Output of a DFT surrogate for materials that may not exist (not calculations).

[ML-r2SCAN+rVV10] Sn (100)/calcite-type CaCO3 (10−14) stack (remark: this method failed a lab check): reversible work per unit area to separate the interface into two free surfaces = 0.4 J/m^2
[ML-r2SCAN+rVV10 with HSE06 band edges] α-Al (110) contact to hexagonal ZnO (11-20) (remark: this method failed a lab check): barrier height ΦBn = -0.1 eV
[ML-r2SCAN+rVV10] Sr (111)/M′-fergusonite-type YTaO4 (−111) stack (remark: this method failed a lab check): reversible work per unit area to separate the interface into two free surfaces = 0.9 J/m^2
[ML-r2SCAN+U] Rb3Mg2O5 in Cmcm, (010) surface: surface energy per unit area = 0.3 J/m^2
[ML-r2SCAN+rVV10] Si0.75B0.16Li0.09O1.785 glass (remark: a learned potential made the glass): density (d) = 2.2 g/cm3
[ML-r2SCAN+rVV10] Fr2Cd2Te2S in C2/m, for T = 300 K: phonon thermal conductivity of the isotopically pure crystal = 0.6 W/(m·K)
[ML-r2SCAN+U+rVV10 and HSE06] cesium sodium vanadium chloride (Cs2NaVCl6) in Fm-3m: total (electronic + ionic) dielectric constant = 6.0
[ML-r2SCAN+rVV10] Ti (10-11)–MoSSe monolayer (S side down) interface: work of adhesion W_adh for rigid separation = 4.2 J/m^2
[ML-r2SCAN+rVV10] Cmmm Ta5B6(010) on P-3m1 HfTe2(0001) (remark: this method failed a lab check): work per unit area to separate the interface into two free surfaces = 0.9 J/m^2
[ML-DFT (r2SCAN)] Ti3Ga/Ge (100) stack: γ_int = 0.2 J/m^2
[an ML model of a learned potential] amorphous Sr86Si14 oxide: mass per unit volume = 4.2 g/cm3
[ML-r2SCAN+rVV10] Sr4WN4Cl2 in P21/m, (001) surface, from the bulk band edges: VBM depth below vacuum = 3.9 eV